Estimates, from a fitted model

Each compound, then its ML-estimated c lattice parameter [Angstrom]
LiMnBP2O11 [P6122] is 11.00
Na2TiSnTe4 [I-42m] is 10.06
La3Ga4Si [I4/mcm] is 8.52
Cs4SnBr6 [R-3c] is 17.40
Rb3Fe2Cl9 [P63/mmc] is 12.55
EuFe2As1.2P0.8 [I4/mmm] is 11.52
LaSeCl [P63/mmc] is 8.40
GdIr2Ge2 [I4/mmm] is 10.68
Ba0.97Ca0.03Zn2Ge2 [I4/mmm] is 12.99
La2P0.02Rh6.98 [R-3m] is 21.54
MnS3Sr [P63/mmc] is 8.87
EuFe2As1.73Sb0.27 [I4/mmm] is 11.79
SmAl4B [P6/mmm] is 7.28
TbScRu11H [I4/mmm] is 7.14
RbTa6Se7 [R-3] is 10.67
Zn(BeN)2 [I4/mcm] is 7.07
SrPAu [P63/mmc] is 8.74
BaIr2O6 [P-31m] is 5.40
CeAu3S2 [P-3m1] is 7.96
Sr(MgAs)2 [P-3m1] is 7.02
SBr4 (sulfur tetrabromide) [P31c] is 8.64
Zn3CaGeN4 [I41/a] is 9.20
Al1.46Ga1.54Ni2 [P-3m1] is 4.571
TiFeSb0.61Er0.39PbO6 [P4mm] is 10.51
NdNi0.72As0.535P1.605 [P4/nmm] is 11.79
DyRhAl4Si2 [R-3m] is 26.52
Ni6Ge2.73P0.27 [P-62m] is 4.462
CaFe4Bi8 [I4/mmm] is 8.41
SrPt2O4 [I41/a] is 8.35
Zr0.005Sn0.0098TeGe0.9702 [R3m] is 11.77
BaMg4Cu2N4 [P4/ncc] is 9.20
Ba3CaSi2S8 [P-3m1] is 10.57